Calculated results with some random noise added

| Crystal | Symmetry | System | Functional | Remark | Result |
|---|---|---|---|---|---|
| HfSiO4 | - | interstitially diffusing Na, q = +1, zircon-type | approximate r2SCAN | - | migration barrier (along [0 0 1]) 0.15 eV |
| rhombohedral YOF | - | mobile interstitial He in charge state 0 | approximate r2SCAN | - | kinetic barrier to long-range diffusion (within the (0 0 1) plane) 1.82 eV |
| MgO | Fm-3m | migration of interstitial fluorine, rock-salt, charge -1 | approximate r2SCAN | - | energy barrier for diffusion (excluding formation) (in all three dimensions) 0.97 eV |
| SnO2 | - | Sc substituting Sn and migrating via a Sn vacancy, q = -5, rutile | approximate r2SCAN | r2SCAN's barrier changed by -0.33 eV from the smaller supercell to the larger, so it may not be converged in the cell's size; The guest and the vacancy have formal charges of one sign, so they may repel, and be kept together only by the definition | diffusion barrier (in all three dimensions) 2.84 eV |
| CaF2 | - | Be_Ca + V_Ca complex carrying total charge -2, fluorite-type | approximate r2SCAN | - | energy barrier for diffusion (excluding formation) (in all three dimensions) 1.74 eV |
| ZnS | - | Mg_Zn-V_Zn pair carrying total charge -2, zinc-blende | approximate r2SCAN | - | migration barrier (in all three dimensions) 1.32 eV |
| bulk 2H-MoS2 | - | Br interstitial, q = -1 | approximate r2SCAN | r2SCAN's barrier changed by -0.31 eV from the smaller supercell to the larger, so it may not be converged in the cell's size | migration barrier (within the (0 0 1) plane) 0.98 eV |
| C | Fd-3m | diffusing S interstitials in charge state 0, diamond-cubic | approximate r2SCAN | - | kinetic barrier to long-range diffusion (in all three dimensions) 4.27 eV |
| Y2O3 | - | H_int(+1), bixbyite | approximate r2SCAN | - | rate-limiting migration barrier (in all three dimensions) 0.93 eV |
| zinc-blende CdTe | - | interstitial Cl atom carrying total charge -1 | approximate r2SCAN | - | long-range migration barrier (in all three dimensions) 0.72 eV |
| GaP | F-43m | interstitial In diffusion, zinc-blende, charge +1 | approximate HSE06 | - | migration barrier (in all three dimensions) 1.53 eV |
| AlN | P63mc | Li atom at an interstitial site in charge state +1, wurtzite | approximate r2SCAN | - | rate-limiting migration barrier (along [0 0 1]) 1.07 eV |
| Sc2O3 | Ia-3 | Ca migration by the interstitial mechanism, bixbyite, charge +2 | approximate HSE06 | - | migration barrier (in all three dimensions) 2.5 eV |
| SiC | - | interstitial Hf atoms, q = +4, 4H | approximate r2SCAN | - | activation energy for migration (within the (0 0 1) plane) 2.54 eV |
| bulk 2H-WS2 | - | interstitial B atom carrying total charge -1 | approximate r2SCAN | - | hopping barrier for long-range diffusion (within the (0 0 1) plane) 1.44 eV |
| YF3 | - | Ge interstitial, q = 0, orthorhombic | approximate HSE06 | - | rate-limiting migration barrier (along [0 1 0]) 0.34 eV |
| GeO2 | - | Fe in interstitial configuration [+3], α-quartz, unpaired electrons: 5 | approximate r2SCAN | - | rate-limiting migration barrier (along [0 0 1]) 0.28 eV |
| fcc metallic rhodium | - | vacancy-mediated vanadium diffusion on the Rh sublattice | approximate DFT-r2SCAN | - | 3D migration barrier 1.52 eV |
| HfO2 | P21/c | Y migration by the vacancy mechanism, monoclinic, on Hf's site, paired with a vacancy of Hf, charge -5 | approximate r2SCAN | The guest and the vacancy have formal charges of one sign, so they may repel, and be kept together only by the definition | energy barrier for diffusion (excluding formation) (along [0 0 1]) 2.61 eV |
| HfZrO4 | - | interstitial Ar carrying total charge 0, ordered ferroelectric | approximate HSE06 | r2SCAN's barrier changed by -0.35 eV from the smaller supercell to the larger, so it may not be converged in the cell's size | migration barrier (along [0 0 1]) 1.45 eV |
| GaN | P63mc | Ti on Ga moving with a neighbouring V_Ga with charge -2, wurtzite | approximate r2SCAN | - | migration barrier (within the (0 0 1) plane) 2.33 eV |
| Si | - | interstitial Co atom in charge state 0, diamond-cubic, unpaired electrons: 1 | approximate r2SCAN | - | energy barrier for diffusion (excluding formation) (in all three dimensions) 0.47 eV |
| ZnSe | F-43m | interstitial Hf atoms in the +2 charge state, zinc-blende | approximate r2SCAN | - | kinetic barrier to long-range diffusion (in all three dimensions) 0.96 eV |
| GaSb | - | 0 state of interstitial He atoms, zinc-blende | approximate HSE06 | - | migration barrier (in all three dimensions) 0.14 eV |